Calculated results with some random noise added

Formula; Symmetry; System; Theory; Remark; Result
α-Al2O3; -; N on the O sublattice adjacent to one N atom in place of a host O atom; approximate HSE06; "N_O–N_O(+4) may not be converged; the host may rearrange around N_O–N_O(+4)"; energy gain upon N_O(+2) + N_O(+2) → N_O–N_O(+4) 2.34 eV
wurtzite AlN; -; Ca on Al's site next to Sc on Al's site; approximate HSE06; -; energy of the +1/0 transition above the valence band top 0.53 eV
wurtzite GaN; P63mc; O on the N sublattice next to C on the N sublattice; approximate HSE06; -; location of ε(+1/0) above the valence band edge 0.29 eV
monoclinic ZrO2; -; C occupying one O site as a nearest neighbour of the Sc_Zr substitutional defect; approximate HSE06; -; binding energy (positive if they attract) (C_O(+2) + Sc_Zr(-1) → C_O–Sc_Zr(+1)) 1.07 eV
monoclinic HfO2; -; V_O-H_i pair; approximate HSE06; the atom fills the vacancy; complex binding energy for total charge +1 2.97 eV
4H-SiC; P63mc; first-neighbour pair formed by an empty Si lattice site and a single H interstitial; approximate HSE06; "v_Si–H_i can rearrange into a lower defect; v_Si can rearrange into a lower defect"; fixed-charge binding energy for v_Si(-1) + H_i(-1) → v_Si–H_i(-2) 3.93 eV
zincite (ZnO); -; S atom occupying an O site paired with the Zn vacancy; approximate HSE06; "S_O–v_Zn(+4) can rearrange into a lower defect; S_O–v_Zn(+4) may not be converged; S_O–v_Zn can rearrange into a lower defect; the host may rearrange around S_O(+2)"; binding energy (positive if they attract) (S_O(+2) + v_Zn(+1) + h⁺ → S_O–v_Zn(+4)) 5.61 eV
zinc-blende SiGe; F-43m; one Sn atom in place of a host Ge atom and the Sn-on-Ge substitution side by side, an ordered alloy; approximate HSE06; "Sn_Ge–Sn_Ge(0) can rearrange into a lower defect; Sn_Ge(0) can rearrange into a lower defect"; binding energy (positive if they attract) (Sn_Ge(0) + Sn_Ge(0) → Sn_Ge–Sn_Ge(0)) 0.01 eV
zinc-blende GaAs; F-43m; 1NN complex of a single Ga atom replacing As with As at a site normally held by Ga; approximate HSE06; -; energy gain upon As_Ga(0) + Ga_As(-2) → As_Ga–Ga_As(-2) 1.25 eV
β-Ga2O3; -; complex of substitutional Li on the Ga sublattice and a Li atom at an interstitial site; approximate HSE06; -; Fermi-level-dependent binding energy at mid-gap 1.58 eV
HfZrO4; Pc; substitutional yttrium on the hafnium sublattice beside strontium at a hafnium site, an ordered alloy; approximate HSE06; -; neutral-state association energy 0.56 eV
AlAs; F-43m; interstitial helium diffusion, zinc-blende, charge 0; approximate r2SCAN; -; migration energy (in all three dimensions) 0.33 eV
cubic Y2O3; Ia-3; Al_Y substitutional defect in the first coordination shell of Al at a site normally held by Y; approximate HSE06; -; +1/0 ionization level above the VBM 1.11 eV
α-quartz SiO2; -; diffusing F interstitials with charge -1; approximate r2SCAN; -; activation energy for migration (along [0 0 1]) 0.58 eV
TiO2; I41/amd; F migration by the interstitial mechanism, anatase, charge -1; approximate HSE06; -; migration barrier (in all three dimensions) 0.6 eV
bixbyite In2O3; -; complex of a vacant In site and the Zn_In substitutional defect at nearest-neighbour separation; approximate HSE06; -; binding energy (positive if they attract) (Zn_In(-1) + v_In(0) → Zn_In–v_In(-1)) 0.69 eV